Surrogate-model predictions

1. diamond-cubic silicon, migration of the Zr_Si–V_Si pair, neutral: surrogate r2SCAN migration barrier 1.93 eV
2. beta-gallium(III) oxide (C2/m), Te-on-O substitution adjacent to an O interstitial: ML-estimated HSE06 binding energy Eb for Te_O^{3+} + O_i^{+} ⇌ (Te_O–O_i)^{4+} (positive = bound) 1.36 eV
3. ferroelectric orthorhombic hafnia, Mg-on-Hf substitution adjacent to a Nb-on-Hf substitution: ML-predicted HSE06 (remark: shallow levels aren't counted) (-/2-) thermodynamic transition level above the valence band edge 4.21 eV
4. 2H-molybdenum disulphide, Mn-on-Mo substitution adjacent to a Mo interstitial: estimated HSE06 binding energy Eb for Mn_Mo^{0} + Mo_i^{2+} ⇌ (Mn_Mo–Mo_i)^{2+} (positive = bound) 0.69 eV
5. 3C-gallium(III) phosphide, F at an interstitial site adjacent to O at an interstitial site: ML-estimated HSE06 (remark: shallow levels aren't counted) (+/-) thermodynamic transition level above the valence band edge 0.46 eV
6. wurtzite BeO (P63mc), Ni on Be's site next to interstitial H: ML-estimated HSE06 (remark: shallow levels aren't counted) (0/-) thermodynamic transition level above the valence band edge 5.21 eV
7. sapphire (aluminum oxide), Cd-on-Al substitution adjacent to a Hf-on-Al substitution: ML-estimated HSE06 binding energy Eb for Fermi energy at the conduction band edge (positive = bound) -0.09 eV
8. cubic indium(III) oxide, Be-on-In substitution adjacent to a Sn-on-In substitution: surrogate HSE06 binding energy Eb for Be_In^{-} + Sn_In^{+} ⇌ (Be_In–Sn_In)^{0} (positive = bound) 0.43 eV
9. rutile titania (P42/mnm), Sc-on-Ti substitution adjacent to a Zr-on-Ti substitution: estimated HSE06 binding energy Eb for Sc_Ti^{-} + Zr_Ti^{0} ⇌ (Sc_Ti–Zr_Ti)^{-} (positive = bound) -0.09 eV
10. HfZrO4 (Pc), Hf on Zr's site next to Se on O's site, an ordered alloy: surrogate HSE06 (remark: shallow levels aren't counted) (4+/2+) thermodynamic transition level above the valence band edge 1.17 eV
11. zinc blende ZnTe, As hopping between interstitial positions, +3 charge state: estimated HSE06 migration barrier 1.06 eV
12. wurtzite GaN (P63mc), As on N's site next to Ta on Ga's site: surrogate HSE06 (remark: shallow levels aren't counted) (+/0) thermodynamic transition level above the valence band edge 2.82 eV
13. α-quartz silicon dioxide, As-on-O substitution adjacent to H at an interstitial site: surrogate HSE06 (remark: shallow levels aren't counted) (2+/+) thermodynamic transition level above the valence band edge 1.27 eV
14. cubic diamond (carbon), substitutional Mg impurity adjacent to O at an interstitial site: ML-HSE06 binding energy Eb for Mg_C^{-} + O_i^{0} ⇌ (Mg_C–O_i)^{-} (positive = bound) 2.94 eV
15. wurtzite AlN (P63mc), Li on Al's site next to interstitial Ni: ML-estimated HSE06 binding energy Eb for Fermi energy at mid-gap (positive = bound) 1.95 eV
16. ceria (cerium dioxide) (Fm-3m), As-on-Ce substitution adjacent to a Mn-on-Ce substitution: estimated HSE06 binding energy Eb for As_Ce^{+} + Mn_Ce^{0} ⇌ (As_Ce–Mn_Ce)^{+} (positive = bound) 0.48 eV